Surrogate-model predictions

Compound	Symmetry	Case	Method	Remark	Result
alpha-alumina	-	V_Al–Cuᵢ pair	estimated DFT-HSE06	shallow levels aren't counted	transition level ε(0/-) measured from the VBM 1.96 eV
monoclinic hafnium oxide	-	Be_Hf–Ti_Hf pair	surrogate DFT-HSE06	shallow levels aren't counted	transition level ε(2-/3-) measured from the VBM 4.26 eV
silicon (Si)	-	Pd_Si–Sn_Si pair	ML-predicted DFT-HSE06	-	pairing energy for neutral defects (> 0 is attractive) 0.24 eV
indium oxide (In₂O₃)	Ia3̄	diffusion of the Te_O-V_O complex, bixbyite, neutral charge state	ML-DFT-r2SCAN	-	migration barrier 3.04 eV
3C-silicon carbide	-	Ge_Si–V_C pair	ML-DFT-HSE06	-	pairing energy for Fermi level at the conduction band minimum (> 0 is attractive) 0.45 eV
gallium nitride (GaN)	-	Mn_Ga–Zr_Ga pair	ML-estimated DFT-HSE06	shallow levels aren't counted	transition level ε(2+/+) measured from the VBM 0.41 eV
aluminum nitride (AlN)	-	Te_N–Hᵢ pair	ML-DFT-HSE06	-	pairing energy for (Te_N-Hᵢ)⁰ from Te_N⁺ + Hᵢ⁻ (> 0 is attractive) 1.07 eV